Surrogate-model predictions

ML-predicted HSE predicts that the (Nb_In–F_O) defect complex in c-indium sesquioxide has a binding energy (positive if they attract) (Fermi level at the conduction band's bottom) of -0.78 eV.

estimated HSE predicts that C on O's site next to Re on Hf's site in HfO2 in Pca21 has a binding energy (positive if they attract) (C_O(+4) + Re_Hf(+1) → C_O–Re_Hf(+5)) of 0.43 eV.

surrogate HSE gives Sc on Zr's site next to interstitial Na in monoclinic ZrO2 in P21/c a binding energy (positive if they attract) (between neutral defects) of 5 eV.

ML-estimated HSE gives Fe on Zn's site next to Ga on In's site in InGaZnO4 in P2/m (an ordered alloy) a binding energy (positive if they attract) (Fermi level at the valence band's top) of -0.05 eV.

ML-HSE gives the (Sc_Sn–Ga_O) defect complex in rutile stannic oxide a binding energy (positive if they attract) (between neutral defects) of 2.46 eV.

estimated HSE gives Si on Ge's site next to Te on O's site in rutile GeO2 in P42/mnm a binding energy (positive if they attract) (Si_Ge(0) + Te_O(+2) → Si_Ge–Te_O(+2)) of 0.34 eV.

estimated HSE predicts that the (Na_i–Na_i) defect complex in low quartz (silicon dioxide) has a binding energy (positive if they attract) (Na_i(-1) + Na_i(+1) → Na_i–Na_i(0)) of 2.23 eV.

ML-HSE gives the (N_i–As_Ga) defect complex in cubic gallium(III) phosphide a binding energy (positive if they attract) (Fermi level at the conduction band's bottom) of 0.55 eV.

ML-HSE predicts that the (Ti_Ga–Re_Ga) defect complex in beta-gallia has a binding energy (positive if they attract) (Re_Ga(0) + Ti_Ga(0) → Re_Ga–Ti_Ga(0)) of 0.05 eV.

ML-HSE gives Ca on Zn's site next to a vacancy of S in zinc-blende ZnS in F-43m a binding energy (positive if they attract) (Ca_Zn(0) + v_S(-1) → Ca_Zn–v_S(-1)) of 0.77 eV.

ML-predicted HSE predicts that the (Ga_Si–Be_Si) defect complex in zircon-type ZrSiO4 has a binding energy (positive if they attract) (Be_Si(0) + Ga_Si(-1) → Be_Si–Ga_Si(-1)) of 0.43 eV.

ML-predicted HSE predicts that the (Pt_C–Ge_C) defect complex in cubic diamond (carbon) has a binding energy (positive if they attract) (Ge_C(0) + Pt_C(+1) → Ge_C–Pt_C(+1)) of 0.02 eV.

surrogate HSE predicts that the (Lu_Zn–Al_Zn) defect complex in wurtzite zinc(II) oxide has a binding energy (positive if they attract) (Al_Zn(+1) + Lu_Zn(+1) → Al_Zn–Lu_Zn(+2)) of -0.43 eV.

ML-HSE gives the (S_N–Ca_Si) defect complex in β-trisilicon tetranitride a binding energy (positive if they attract) (between neutral defects) of 4.87 eV.

surrogate HSE gives Cl on O's site next to Fe on Al's site in alpha-Al2O3 in R-3c a binding energy (positive if they attract) (Cl_O(-1) + Fe_Al(-2) → Cl_O–Fe_Al(-3)) of 1.24 eV.

estimated HSE gives the (v_C–Sn_C) defect complex in beta-carborundum a binding energy (positive if they attract) (Sn_C(0) + v_C(+2) → Sn_C–v_C(+2)) of 1.91 eV.

ML-estimated HSE gives Al on Si's site next to Sb on Si's site in zinc-blende SiGe in F-43m (an ordered alloy) a binding energy (positive if they attract) (Al_Si(-1) + Sb_Si(+1) → Al_Si–Sb_Si(0)) of 0.27 eV.

ML-HSE predicts that Se on As's site next to Si on As's site in zinc-blende GaAs in F-43m has a binding energy (positive if they attract) (between neutral defects) of 1.63 eV.

ML-HSE gives As on F's site next to interstitial O in CaF2 in Fm-3m a binding energy (positive if they attract) (between neutral defects) of 3.11 eV.

estimated HSE predicts that the (Li_i–Si_Ga) defect complex in wurtzite gallium(III) nitride has a binding energy (positive if they attract) (Si_Ga(+1) + Li_i(+1) → Si_Ga–Li_i(+2)) of -0.5 eV.

ML-predicted HSE gives the (Mo_Sn–C_O) defect complex in romarchite (stannous oxide) a binding energy (positive if they attract) (between neutral defects) of 0.5 eV.

estimated HSE gives Nb on Mo's site next to Sn on Mo's site in 2H-MoS2 in P63/mmc a binding energy (positive if they attract) (Nb_Mo(-1) + Sn_Mo(-1) → Nb_Mo–Sn_Mo(-2)) of -0.45 eV.

ML-estimated HSE predicts that the (Pd_Si–In_Si) defect complex in diamond cubic elemental silicon has a binding energy (positive if they attract) (In_Si(-1) + Pd_Si(+1) → In_Si–Pd_Si(0)) of 0.99 eV.

surrogate HSE gives the (F_i–Cl_i) defect complex in zinc-blende aluminium arsenide a binding energy (positive if they attract) (between neutral defects) of 2.09 eV.